Estimates, from a fitted model

Columns: ML-estimated bulk modulus [gigapascals]; ML-estimated shear modulus [GPa]; ML-estimated enthalpy of formation [eV/atom]; ML-estimated average atomic volume [Å^3]
Bi2Co4O9 110 51 -1.32 11.91
Zr0.1Hf0.9C0.967 240 190 -1.09 12.81
Mg6Ta2ZnO12 155 85 -3.02 10.70
HfGeSe4 40.4 22.8 -0.90 23.9
cubic HIr [Fm-3m] 268 86 0.16 8.52
Ag2S11V4 53 22.4 -0.72 17.92
GdAgSn 69 40.4 -0.59 23.9
Si0.06Ge0.94O2 65 38.2 -2.02 12.66
Cs0.83Fe1.72S0.06Se1.94 22.0 11.9 -0.75 26.4
CeSb7Pt2 [I4/mmm] 88 38.8 -0.57 25.3
Mg0.2042Zn0.0108Fe0.762O 156 62 -1.82 10.03
Co5Si3 208 95 -0.45 11.12
Sm2Mo3CO14 67 28.2 -2.47 14.40
NS0.98Se0.02 9.8 5.5 0.59 17.44
Ho6VPO10 147 68 -3.55 13.81
CaFe4As12 120 78 -0.33 16.88
ScPdIn 105 36.2 -0.82 19.22
C0.1B0.9N0.67 208 161 -1.09 8.23
Ta4VCoO14 158 74 -2.76 12.22
Eu0.05Sr0.95 12.2 5.6 -0.01 55.4
CeNa8O6 58 34.9 -2.01 14.18
tetragonal MoCl4F [I-4] 11.1 7.0 -1.22 24.6
Li3Eu 12.3 5.7 -0.01 27.4
CuSi2Au3 130 35.0 -0.06 15.98